These calculated values have been blurred a little, so none is exact

[approximate HSE06] monoclinic HfO2, W at a site normally held by Hf immediately neighbouring Sr at a site normally held by Hf: ε(0/-1) above the valence band maximum = 3.02 eV